ML-r2SCAN+rVV10 with HSE06 band edges predicts that the Ti (0001)–InTaO4 (010) interface has a Φ_Bn of 1.13 eV.

ML-r2SCAN+rVV10 with HSE06 band edges gives the K (110)–tetragonal zirconia-structured ZrO2 (001) interface a Φ_Bn of 0.46 eV.